Learned estimates of DFT results for materials that may not exist (not first-principles results):

Formula; Symmetry; Method; Remark; Result
SmAgUO5; P212121, no. 19; ML-r2SCAN; -; effective mass (holes) 5.8 m_e
Ag3Pt electrode on alumina; -; ML-r2SCAN; a learned potential made the glass; work of adhesion W_ad for rigid separation 0.70 J m⁻²
Nb(110) on SnO2-ended BaSnO3(001) (cubic perovskite structure); -; ML-r2SCAN+rVV10 with HSE06 band edges; -; n-type SBH -0.67 eV
VCr3; Cmcm, no. 63; ML-r2SCAN; -; estimated VBM–CBM gap 0.00 eV
ordered CsAl0.5Ga0.5Cd2Te4; I-42m, no. 121; ML-r2SCAN+rVV10; -; B_0 27.3 GPa
Pt31RhS32; C2221; ML-r2SCAN; without LO-TO splitting; top zone-centre optical mode 474 1/cm
Ti9B3Mo8Au3C2; Pm-3m; ML-r2SCAN; -; electron-phonon resistivity at 300 K 65 μΩ-cm
AlZr3N4; Pm-3m; ML-r2SCAN, quasi-harmonic to first order; -; r2SCAN-calculated average linear thermal expansivity at T = 300 K 9.1 10⁻⁶/K